Learned estimates of DFT results for possibly hypothetical materials (not calculations)

Cs8S5N9GeF [P1]
functional: ML-r²SCAN+rVV10
K_0: 14.3 GPa